# Learned estimates of DFT results (not first-principles results)

Task: estimate the ML-r²SCAN+rVV10 result for the (111) facet of AlPd4NiP (P4/mmm, no. 123).
Answer: vacuum work function 4.84 eV

Q: What does ML-r2SCAN give for the (10-11) facet of BiPtBa (P6_3/mmc, no. 194)?
A: The vacuum work function is 3.16 eV.

Q: What does ML-r²SCAN+rVV10 give for the (131) facet of LuZn2Sc3 (Cmmm, no. 65)?
A: The vacuum work function is 3.77 eV.

Q: What does ML-r2SCAN give for the (100) facet of Co9P8Rh3 (Cmm2, no. 35)?
A: The vacuum work function is 4.89 eV.